Machine-learning estimates, not calculations

cubic Y2O3 in Ia-3, Ag on Y's site next to Si on Y's site by ML-estimated HSE06 (remark: shallow levels aren't counted) -> trap level E_t − E_v (−/0) 1.8 eV
beta-Si3N4 in P63/m, Ca on Si's site next to Li on Si's site by ML-HSE06 (remark: shallow levels aren't counted) -> trap level E_t − E_v (−/0) 1.14 eV